# Predictions of a model fitted to DFT for known or invented materials (not calculations)

## Sb$_{5}$Si$_{2}$S$_{2}$ [Cmce, orthorhombic]
ML-DFT (r2SCAN) results
hydrostatic bulk modulus: 25 GPa

## FrN$_{2}$SO$_{2}$F$_{5}$ [P2$_{1}$/m, monoclinic]
ML-r²SCAN+rVV10 results
hydrostatic bulk modulus: 16 GPa

## Sr-Pd-Pt-Au compound Sr$_{3}$Pd$_{3}$Pt$_{4}$Au$_{5}$ [Fmmm, orthorhombic]
ML-DFT (r2SCAN) results
hydrostatic bulk modulus: 122 GPa

## cesium tin sulfide Cs$_{2}$SnS$_{3}$ [C2/m, monoclinic]
ML-r²SCAN+rVV10 results
hydrostatic bulk modulus: 16 GPa

## MgCu3 [R-3m]
ML-DFT (r2SCAN) results
hydrostatic bulk modulus: 112 GPa

## C$_{13}$H$_{9}$Li$_{5}$O$_{5}$Zn [C2/c, monoclinic]
ML-r²SCAN+rVV10 results
hydrostatic bulk modulus: 26 GPa

## TiCoGa5 [P4/mmm]
ML-DFT (r2SCAN) results
hydrostatic bulk modulus: 122 GPa

## barium copper antimonide BaCu$_{2}$Sb$_{2}$ [R$\bar{3}$m, rhombohedral]
ML-DFT (r2SCAN) results
hydrostatic bulk modulus: 57 GPa

## zinc aluminum chromium selenide ZnAlCr$_{4}$Se$_{8}$ [F$\bar{4}$3m, cubic]
ML-DFT (r2SCAN) results
hydrostatic bulk modulus: 74 GPa

## samarium gallium oxide Sm$_{2}$Ga$_{4}$O$_{9}$ [I4mm, tetragonal]
ML-DFT (r2SCAN) results
hydrostatic bulk modulus: 144 GPa

## TaNiB$_{2}$C$_{2}$ [P3m1, trigonal]
ML-r²SCAN+rVV10 results
hydrostatic bulk modulus: 271 GPa

## VZr(SZr4) [C2/c]
ML-DFT (r2SCAN) results
hydrostatic bulk modulus: 103 GPa

## Mg-In-Fe compound Mg$_{3}$InFe$_{2}$ [Cmmm, orthorhombic]
ML-DFT (r2SCAN) results
hydrostatic bulk modulus: 61 GPa

## Cs2Pb(NO3)2I2 [I41/amd]
ML-DFT (r2SCAN) results
hydrostatic bulk modulus: 19 GPa

## Sc-Ni compound ScNi$_{3}$ [I4/mmm, tetragonal]
ML-DFT (r2SCAN) results
hydrostatic bulk modulus: 159 GPa

## HfIrZn2 [Cmcm]
ML-DFT (r2SCAN) results
hydrostatic bulk modulus: 156 GPa

## lanthanum tin selenide La$_{2}$SnSe [I4$_{1}$/amd, tetragonal]
ML-r²SCAN+rVV10 results
hydrostatic bulk modulus: 59 GPa

## Ti$_{3}$Mn$_{6}$Sb$_{2}$RhC$_{6}$ [P4/mmm, tetragonal]
ML-DFT (r2SCAN) results
hydrostatic bulk modulus: 139 GPa

## Ta6Ti2CN5 [P4/nmm]
ML-DFT (r2SCAN) results
hydrostatic bulk modulus: 306 GPa

## Nb-Ni-Rh compound NbNi$_{6}$Rh [P4/mmm, tetragonal]
ML-DFT (r2SCAN) results
hydrostatic bulk modulus: 225 GPa

## Ag$_{3}$PTe$_{4}$ [I$\bar{4}$2m, tetragonal]
ML-r²SCAN+rVV10 results
hydrostatic bulk modulus: 46 GPa

## Sc$_{6}$GeP$_{2}$Sb$_{3}$ [C2/m, monoclinic]
ML-DFT (r2SCAN) results
hydrostatic bulk modulus: 79 GPa

## Sr$_{2}$Co$_{2}$Si$_{2}$C [C2/m, monoclinic]
ML-DFT (r2SCAN) results
hydrostatic bulk modulus: 63 GPa

## AgTaMoS4 [Pmma]
ML-r²SCAN+rVV10 results
hydrostatic bulk modulus: 72 GPa

## Ca-La-Hf-Ag compound Ca$_{4}$La$_{9}$Hf$_{6}$Ag$_{4}$ [P$\bar{3}$, trigonal]
ML-DFT (r2SCAN) results
hydrostatic bulk modulus: 39 GPa

## Al$_{2}$Cd$_{3}$InP$_{3}$SeS$_{2}$ [P$\bar{1}$, triclinic]
ML-DFT (r2SCAN) results
hydrostatic bulk modulus: 58 GPa

## rubidium sodium samarium oxide RbNaSm$_{2}$O$_{4}$ [P2$_{1}$3, cubic]
ML-DFT (r2SCAN) results
hydrostatic bulk modulus: 78 GPa

## barium aluminum iridium oxide Ba$_{4}$AlIr$_{2}$O$_{10}$ [Cmc2$_{1}$, orthorhombic]
ML-DFT (r2SCAN) results
hydrostatic bulk modulus: 98 GPa

## Cr-Fe-Ru-Al compound CrFeRuAl [I$\bar{4}$m2, tetragonal]
ML-DFT (r2SCAN) results
hydrostatic bulk modulus: 161 GPa

## chromium zinc arsenide CrZn$_{2}$As$_{2}$ [Cmcm, orthorhombic]
ML-DFT (r2SCAN) results
hydrostatic bulk modulus: 78 GPa

## Na$_{2}$Ga$_{2}$B$_{2}$TeO$_{10}$ [P2$_{1}$/c, monoclinic]
ML-DFT (r2SCAN) results
hydrostatic bulk modulus: 98 GPa

## CaCu$_{2}$AsF$_{8}$ [C2/m, monoclinic]
ML-DFT (r2SCAN) results
hydrostatic bulk modulus: 43 GPa